Estimates from a network trained on simulations for materials that may not exist (not simulated directly)

ML-r²SCAN run on tetragonal K6TaAsO16 (I-42m, no. 121) finished: electron density-of-states effective mass = 6.0 m0